monoclinic O8 Sn3 Zr1 in Cc was studied in ML-r²SCAN+U, where its tensile modulus equals 231 GPa. MAX-phase V₂GaC (0001) deposited on cubic Yb (110), lattice match 2 was studied in ML-r²SCAN+rVV10, where its d_min (film–substrate) equals 2.87 Å. Sr2Ca2Lu3Cu3O11 in P-1 was studied in ML-r²SCAN+U, where its theoretical density equals 6.82 g/cm^3. Within ML-r2SCAN meta-GGA, tetragonal Ta2 Ti1 W3 in P4/mmm is found to have a root-mean-square Fermi velocity of 5.36 ×10⁵ m/s. Within ML-r2SCAN meta-GGA, Y2Ni4AuSi3 in P-4m2 is found to have an unscreened plasma energy of the conduction electrons of 4.63 eV. orthorhombic Ag2 Hf1 S4 Sr1 in I222 was studied in ML-r²SCAN+rVV10 and r²SCAN, where its max. thickness-shear k² equals 5.9 %. Ge2Ag2Al in Cm was studied in ML-r2SCAN meta-GGA, where its average sound velocity equals 2.20 km s⁻¹. Within ML-r2SCAN meta-GGA, orthorhombic Ca1 O6 Pb1 Ti2 in Amm2 is found to have an energy harvesting figure of merit in the optimum orientation of 14.53 GPa.